All values below are estimates from a machine-learned model of what the named method would give, not calculations or measurements. Some random noise has been added.

System: molybdite-type MoO3 (100) coated with Ru (0001), with 5.2e14 C atoms per square centimetre at the boundary (remark: not checked against measurements); functional: surrogate r2SCAN; work of separation (relaxed separated slabs minus the joined interface, per unit area, with the impurity on its preferred side): 0.31 J/m2.
Going by surrogate r2SCAN+rVV10, the film-substrate work of separation (including relaxation, with the impurity remaining on the surface where it is more stable) for Tl (0001) in contact with sinoite-type Si2N2O (110) across an interface containing 8.9 atoms of C per square nanometre (remark: this method failed its lab check) should be 1.19 J/m2.
For TiN (001) in contact with bixbyite-type Y2O3 (110) across an interface containing S at a coverage of 1/3 ML (remark: this method failed a lab check: a work of adhesion's change between two substrates), we find the surrogate r2SCAN+rVV10 interfacial work of separation to be 0.8 J/m2.
With the surrogate r2SCAN functional, the separation energy per unit area (after relaxation, impurity kept on the side that minimizes the energy) for the Cr (110)/HfO2 (111) (baddeleyite type) interface with an amount of Mn equivalent to 0.75 ML (remark: not checked against measurements) works out to about 2.0 J/m2.
In surrogate r2SCAN, the film-substrate work of separation (including relaxation, with the impurity remaining on the surface where it is more stable) associated with HfO2 (110) (polar orthorhombic hafnia type) covered first with Mn impurities at 8.2e14 cm⁻² and then with TiAl (101) (remark: not checked against measurements) is about 1.76 J/m2.
Surrogate r2SCAN relaxed film-substrate work of separation for Ti-terminated aluminium diboride-type TiB2 (0001) coated with Be (0001), with 6.3 N atoms per square nanometre at the boundary (remark: not checked against measurements): about 3.5 J/m2.
This section concerns the Nb (110)/CuAl2-type Ta2B (101) boundary decorated with an amount of Si equivalent to 0.42 ML (remark: not checked against measurements), whose relaxed separation work (lower of the values for leaving the impurity on the film or on the substrate) in surrogate r2SCAN is 3.5 J/m2.
Within the surrogate r2SCAN+rVV10 approximation, the work of separation for the Ta (110)/δ-MoN-type MoN (10-10) stack with 0.22 ML of H between the layers (remark: this method has passed no lab check, and failed one on pairs that react) takes the value 3.92 J/m2.
The work of separation that surrogate r2SCAN+rVV10 assigns to Co (0001) on Sn-terminated orthorhombic perovskite-type SrSnO3 (010) with F at 0.45 monolayer coverage where the two meet (remark: this method failed a lab check: a work of adhesion's change between two substrates) is about 0.9 J/m2.
Our surrogate r2SCAN estimate of the work of separation after relaxation for an interface holding 9.8 Ti atoms per square nanometre between Pd (001) and rock salt-type TiN (001) (remark: not checked against measurements) is 2.8 J/m2.
Result for delafossite-type PtCoO2 (11-20) coated with Rh (111), with 10.4 atoms of Mg per square nanometre at the boundary (remark: not checked against measurements), surrogate r2SCAN level, work of adhesion (energy per area to part the interface into relaxed surfaces, leaving the impurity where the energy is lower): 2.49 J/m2.
In surrogate r2SCAN+rVV10, the relaxed separation work (lower of the values for leaving the impurity on the film or on the substrate) associated with an overlayer of Ag (001) on wurtzite-type ZnO (10-10) with N at 5.0 atoms per nm² at the buried interface (remark: this method failed a lab check: a work of adhesion's change between two substrates) is about 0.3 J/m2.
The surrogate r2SCAN number for the impurity-modified work of separation of TiN (001) on HfO2 (111) (baddeleyite type) with 9.2e14 S atoms per square centimetre between them (remark: not checked against measurements) is 0.05 J/m2.
In the surrogate r2SCAN description of Al (111) bonded to B-terminated aluminium diboride-type HfB2 (0001) with a sheet density of 1.2e15 O atoms per cm² in between (remark: not checked against measurements), the relaxed work of adhesion is 1.1 J/m2.
For Pt (001) on X1 oxyorthosilicate-type La2SiO5 (100) with 3.8 atoms/nm² of S trapped beneath the film (remark: not checked against measurements), the work of separation (relaxed separated slabs minus the joined interface, per unit area, with the impurity on its preferred side) expected from surrogate r2SCAN is 0.50 J/m2.
The table lists the surrogate r2SCAN+rVV10 interfacial work of separation (both surfaces relaxed, impurity retained by the one that binds it more strongly) for the Bi (0001)/B-terminated aluminium diboride-type ZrB2 (0001) stack with P impurities at 6.2e14 cm⁻² between the layers (remark: this method has passed no lab check, and failed one on pairs that react) as 1.0 J/m2.
The surrogate r2SCAN data give the film-substrate work of separation (including relaxation, with the impurity remaining on the surface where it is more stable) for the Re (0001)/zircon-type YVO4 (100) interface after the addition of 4.5 atoms of B per square nanometre (remark: not checked against measurements) as 1.2 J/m2.
